Estimated by a model fitted to DFT

TiO2, -6 state of Zn on Ti moving with a neighbouring V_Ti, anatase by estimated HSE06 -> activation energy for migration 2.09 eV
wurtzite GaN, interstitial F atom in the first coordination shell of the As_Ga substitutional defect by ML-predicted HSE06 (remark: shallow levels aren't counted) -> transition level above valence band (+1/-1) 2.81 eV
wurtzite AlN, Y-on-Al substitution with the O_N substitutional defect as its nearest neighbour by ML-HSE06 -> binding energy of the -1 complex 0.95 eV
cubic Y2O3 [Ia-3], W in place of one Y atom paired with a Li_i interstitial by estimated HSE06 (remark: shallow levels aren't counted) -> CBM-referenced depth of ε(+1/0) 0.99 eV
4H-SiC, nearest-neighbor pair of interstitial chlorine and substitutional aluminum on the silicon sublattice by ML-estimated HSE06 (remark: shallow levels aren't counted) -> ε(0/-2) measured down from the conduction band edge 0.25 eV
rutile SnO2, one Ni atom in place of a host Sn atom immediately neighbouring a single N atom replacing O by ML-estimated HSE06 -> fixed-charge binding energy for N_O(+3) + Ni_Sn(0) → N_O–Ni_Sn(+3) 3.4 eV
monoclinic HfO2, Na interstitial and the La_Hf substitutional defect on neighbouring sites by ML-HSE06 -> binding energy associated with La_Hf(0) + Na_i(+1) → La_Hf–Na_i(+1) 0.22 eV
rutile GeO2, complex of a vacancy on the O site and a Cl_i interstitial by ML-HSE06 (remark: shallow levels aren't counted) -> +1/-1 thermodynamic level (from VBM) 3.4 eV
BN [F-43m], -3 state of La on B moving with a neighbouring V_B, zinc-blende by ML-estimated HSE06 -> diffusion barrier 4.02 eV
bulk 2H-MoS2, O on S's site next to Zn on Mo's site by ML-predicted HSE06 (remark: shallow levels aren't counted) -> thermodynamic 0/-1 level above the valence band 0.3 eV
Ga2O3, Mo in interstitial configuration [+6], β-phase by ML-estimated r2SCAN -> rate-limiting migration barrier 2.04 eV
crystalline InGaZnO4, with Ga and Zn ordered in rows, Ba_Zn-O_i pair by ML-HSE06 (remark: shallow levels aren't counted) -> 0/-2 level below the conduction band minimum 0.44 eV
diamond cubic Si, interstitial Ni next to interstitial Ni by ML-estimated HSE06 -> binding energy (positive if they attract) (Fermi level at the conduction band's bottom) 0.12 eV
HfZrO4 [Pc], complex of Sr substituting for Hf and W in place of one Hf atom, an ordered alloy by ML-estimated HSE06 (remark: shallow levels aren't counted) -> distance of the +2/0 level below the conduction band 4.68 eV
zinc-blende ZnS, Cl_S-Re_Zn pair by ML-predicted HSE06 (remark: shallow levels aren't counted) -> +2/+1 level relative to the VBM 1.65 eV
bixbyite In2O3 [Ia-3], complex of titanium on the indium site and a C_i interstitial by ML-HSE06 (remark: shallow levels aren't counted) -> transition level above valence band (+3/+1) 2.04 eV
wurtzite BeO, As_Be-H_i pair by surrogate HSE06 -> binding energy of the neutral pair 4 eV
Sc2O3 [Ia-3], arsenic migration by the vacancy mechanism, bixbyite, on O's site, paired with a vacancy of O, charge +3 by ML-r2SCAN -> migration enthalpy 2.03 eV
theta-Al2O3, Mg at an Al site paired with a C_i interstitial by ML-HSE06 -> energy lowering upon pairing, Mg_Al(-1) + C_i(-1) → Mg_Al–C_i(-2) -0.28 eV
zircon-type ZrSiO4, Mn on Zr's site next to Ti on Si's site by ML-predicted HSE06 -> binding energy of the -1 complex 0.37 eV
B4 ZnO, substitutional Mn on the Zn site with one Mg atom in place of a host Zn atom as its nearest neighbour by ML-estimated HSE06 -> binding energy with the Fermi level at the conduction band's bottom 0.02 eV
zinc-blende SiGe [F-43m], W_Si substitutional defect immediately neighbouring a single B atom replacing Ge, an ordered alloy by estimated HSE06 -> complex binding energy for total charge -1 0.18 eV
cuprite (Cu2O), V_O defect with a single Si atom replacing Cu as its nearest neighbour by ML-predicted HSE06 -> binding energy for all-neutral constituents 0.12 eV
In0.5Ga0.5As, with In and Ga in alternate (001) planes (the real alloy is mostly random), interstitial Cr atom in the first coordination shell of Zr at a site normally held by Ga by estimated HSE06 (remark: shallow levels aren't counted) -> position of the +1/0 level above the VBM 0.62 eV
low quartz (SiO2), B replacing a Si atom next to I replacing an O atom by surrogate HSE06 (remark: shallow levels aren't counted) -> transition level above valence band (0/-1) 7.47 eV
zinc-blende ZnTe, Zn monovacancy and a single O atom replacing Te side by side by ML-estimated HSE06 -> binding energy (positive if they attract) (between neutral defects) 0.47 eV
fcc Ag, Au on the Ag site paired with a Ag vacancy by ML-r2SCAN -> energy barrier for diffusion (excluding formation) 0.82 eV
rock-salt MgO, Fe_Mg substitutional defect immediately neighbouring the N-on-O substitution by ML-HSE06 (remark: shallow levels aren't counted) -> transition level above valence band (0/-1) 4.35 eV
hafnon, HfSiO4, selenium at an oxygen site paired with a strontium atom occupying a hafnium site by ML-estimated HSE06 (remark: shallow levels aren't counted) -> -1/-2 thermodynamic level (from VBM) 2.64 eV
zinc-blende GaAs, Cl_As substitution next to O on the As site by estimated HSE06 (remark: shallow levels aren't counted) -> +1/0 ionization level above the VBM 1.27 eV
2H-WSe2 [P63/mmc], As on the Se sublattice next to the W vacancy by surrogate HSE06 (remark: shallow levels aren't counted) -> thermodynamic charge transition level (+1/0) from the valence band 0.01 eV
zinc-blende InP [F-43m], interstitial F adjacent to B substituting for In by ML-predicted HSE06 -> energy lowering upon pairing, B_In(0) + F_i(0) → B_In–F_i(0) 0.41 eV